{"formula": "K₃Y₄Sb₃Te₉", "sg": "#166", "xc": "ML-HSE06", "predicted band gap [eV]": 0.50}
{"formula": "ordered NaLaMg₀.₅Zn₀.₅Te₃", "sg": "#4", "xc": "ML-HSE06", "predicted band gap [eV]": 2.10}